Machine-learning estimates, not calculations

| compound | symmetry | case | functional | remark | result |
|---|---|---|---|---|---|
| 4H-carborundum | - | copper-vacancy pair (Cu$_\text{C}$–Va$_\text{C}$) | surrogate HSE06 | shallow levels aren't counted | (1-/2-) defect level above the top of the valence band 2.71 eV |
| monoclinic hafnium dioxide | P2$_1$/c | fluorine-lanthanum pair (F$_\text{O}$–La$_\text{Hf}$) | ML-HSE06 | shallow levels aren't counted | (0/2-) defect level above the top of the valence band 5.6 eV |